Machine-learning estimates, not calculations

ML-predicted r²SCAN+rVV10 predicts that IrO2 (100) [P4_2/mnm] deposited on NdPt2 (110) [Fd-3m] has an interfacial work of separation of 3.9 J/m².

ML-predicted r²SCAN+rVV10 gives TiCoSb (100) [F-43m] deposited on AlInP2 (100) [P-4m2] [zincblende (110)] an interfacial work of separation of 1.6 J/m².